Estimates for ideal, clean interfaces

crystal  functional  remark  work of separation [J m⁻²]
Ca2Nb2O7 (110)/ScNbO4 (110)  surrogate r2SCAN+rVV10  -  1.13
CeO2 (111)/SrCaSi (100)  surrogate r2SCAN+rVV10  -  1.27
YNiSb (100)/InSb (100)  surrogate r2SCAN+rVV10  -  1.78
Ibam V6Si5(010) on Pm-3m YbIn(100)  surrogate r2SCAN+rVV10  -  2.6
P21/m Ta2Se3(10-1) on P-3m1 SiTe2(10-10)  surrogate r2SCAN+rVV10  -  0.24
RbNdS2 (0001)/GeSb2Te4 (0001)  surrogate r2SCAN+rVV10  -  0.3
TaB2 (0001)/NiF2 (101)  surrogate r2SCAN+rVV10  this method failed a lab check: work of separation  1.55
Ta5N6 (0001)/ThNi2 (0001)  surrogate r2SCAN+rVV10  -  2.78
TiSe2 (0001)/NiSi (111)  surrogate r2SCAN+rVV10  -  1.28
P63/mmc Ti2GaC(0001) on Pm-3m ZrRu(110)  surrogate r2SCAN+rVV10  -  4.54
LaP (100)/AlN (10-10)  surrogate r2SCAN+rVV10  -  1.08
YGa2 (0001)/SrIn2P2 (0001)  surrogate r2SCAN+rVV10  this method failed a lab check: work of separation  3.03
Zr3AlN (001)/Ti3InN (111)  surrogate r2SCAN+rVV10  -  3.03
ScAl3 (110)/Al (111)  surrogate r2SCAN+rVV10  -  1.98
Os (0001)/Ti2N (101) stack  surrogate r2SCAN+rVV10  this method has passed no lab check, and failed one on pairs that react  4.03
I41/amd Sn(101) on Pnma Nb2C(100)  surrogate r2SCAN+rVV10  -  2.96